Surrogate-model predictions

Compound & Functional & Remark & Work of separation W$_{sep}$ [J/m²] \\
\hline
I4/mmm Ba2ZrS4(001) on Ia-3 In2O3(100) & surrogate r²SCAN+rVV10 & - & 1.41 \\
Pnma Ir2Si(010) on Fd-3m LiGa(110) & surrogate r²SCAN+rVV10 & - & 3.19 \\
P6/mmm TiB2(0001) on Pnma GdAlO3(110) & surrogate r²SCAN+rVV10 & this method failed a lab check: work of separation & 2.78 \\
hexagonal Cd (0001) grown on cubic LuMg (100) & surrogate r²SCAN+rVV10 & - & 2.19 \\
tetragonal TiH$_2$ (112) grown on half-Heusler YNiSb (110) & surrogate r²SCAN+rVV10 & this method failed a lab check: work of separation & 2.24 \\
palmierite-type Sr$_3$V$_2$O$_8$ (01$\bar{1}$2) grown on orthorhombic TaVO$_5$ (100) & surrogate r²SCAN+rVV10 & - & 0.24 \\
Rh (001)/W$_5$Si$_3$ (101) & surrogate r²SCAN+rVV10 & this method has passed no lab check, and failed one on pairs that react & 5.31 \\
orthorhombic PtSi (101) grown on emplectite BiCuS$_2$ (001) & surrogate r²SCAN+rVV10 & this method failed a lab check: work of separation & 1.12 \\
orthorhombic Co$_2$Si (101) grown on trigonal Ni$_2$In$_3$ (0001) & surrogate r²SCAN+rVV10 & - & 2.75 \\
bcc Cr (111) grown on rhombohedral CaPdF$_6$ (11$\bar{2}$0) & surrogate r²SCAN+rVV10 & this method failed a lab check: work of separation & 4.13 \\
C2/m TaAs2(10-1) on I-4 BPO4(100) & surrogate r²SCAN+rVV10 & this method failed a lab check: work of separation & 0.21 \\
hexagonal AuSn (10$\bar{1}$0) grown on tetragonal BaWO$_4$ (001) & surrogate r²SCAN+rVV10 & this method failed a lab check: work of separation & 0.39 \\
hexagonal Zr (0001) grown on cubic RhSi (111) & surrogate r²SCAN+rVV10 & - & 4.8 \\
tetragonal PdHg (110) grown on rhombohedral Al$_2$O$_3$ (01$\bar{1}$2) & surrogate r²SCAN+rVV10 & this method failed a lab check: work of separation & 0.67 \\
hexagonal BeO (10$\bar{1}$0) grown on orthorhombic Sr$_2$Si (001) & surrogate r²SCAN+rVV10 & - & 0.91 \\
Pnma Ni2Si(001) on P-3m1 ZrS2(0001) & surrogate r²SCAN+rVV10 & this method failed a lab check: work of separation & 1.07 \\